Q: What does ML-PBEsol give for the Hf2N2S(10-10) surface [P63/mmc, hexagonal]?
A: The ionization energy is 5.6 eV.

Q: What does ML-r²SCAN give for the Ca2Mg2Te3S(1 0 -1) surface [P1, triclinic]?
A: The ionization energy is 5.4 eV.